Estimates, from a fitted model

Table. ML-estimated thermal conductivity [W/(m K)].
dysprosium gold oxide (Dy4Au2O9), 2.85
Ba4.75Pb0.25Ta2Cl2O9, 1.45
AgLaGeS4, 0.81
cesium rubidium bromide (Cs0.94Rb0.06Br), 0.73
LiY0.46Lu0.54F4, 4.16
LiTmS2, 3.18
Bi2S2IBr0.25Cl0.75, 0.61
neodymium yttrium gallium oxide (Nd0.96Y0.04GaO3), 5.1